ML-r2SCAN+rVV10 predicts that SnTe2 [#160] has a plasma frequency of 2.11 eV.

ML-r2SCAN+rVV10 gives a film of ScF3(110) on BAs(110) (remark: this method failed a lab check) a work of separation of 0.89 J/m².

ML-r2SCAN gives Zr2Al4B6Se4O27 [#164] a mean lattice thermal conductivity with one isotope of each element at 300 K by the Boltzmann equation in r2SCAN of 7.2 W/(m K).

ML-HSE06 predicts that Tb on Rb's site in RbTbS2 [R-3m] (remark: further charges may be stable; 4f levels left out) has a transition level above valence band (+1/0) of 3.10 eV.

ML-r2SCAN+rVV10 with HSE06 band edges predicts that an Ag vacancy in Ag2CdZrTeSe3 [#8] (in the growth that favours it most) (remark: further charges may be stable) has a formation energy with Fermi level in mid gap of 0.02 eV.

an ML model of the study of a defect (r2SCAN, against HSE06's band edges) predicts that a H interstitial defect in InGaSe2 [#156] (remark: further charges may be stable) has a defect's formation energy in mid-gap, under the growth that favours it of 1.46 eV.

ML-r2SCAN+rVV10 gives Al3Sc(111) deposited on SiO2(111) (α-cristobalite type) (remark: this method failed a lab check) a work of separation of 0.79 J/m².

ML-r2SCAN+U+rVV10 gives the (0 1 0) surface plane of Ca3PoMnO6 [#15] an ionization energy of 3.53 eV.

ML-r2SCAN predicts that the (1 1 0) surface plane of CoMo [#227] has a surface energy of 2.75 J/m2.

ML-r2SCAN+rVV10 with HSE06 band edges predicts that Ir(111) deposited on M′-fergusonite-type YTaO4(−111) has an electron barrier of 2.41 eV.

ML-r2SCAN gives Ta3GaSi [#26] a shear modulus of 113 GPa.

ML-r2SCAN gives LaGePSe glass (atomic ratio La:Ge:P:Se = 35:29:13:23) (remark: a learned potential made the glass) a static dielectric constant of 23.8.

ML-r2SCAN+rVV10 gives PbTlS2F [P4/nmm] a hole mass of 0.44 m_e.

ML-r2SCAN+rVV10 gives a film of ThOTe(001) on Mg(0001) (remark: this method failed a lab check) a work of separation of 0.54 J/m².

ML-r2SCAN gives a Cr3Ge/c-BN(110) Schottky junction an interface energy of 4.07 J/m².

ML-r2SCAN with hybrid band edges gives a monolayer WS2 channel with an a-In0.6Si0.4O1.46N0.16 dielectric (remark: a learned potential made the glass; this method failed a lab check) an electron barrier of -0.33 eV.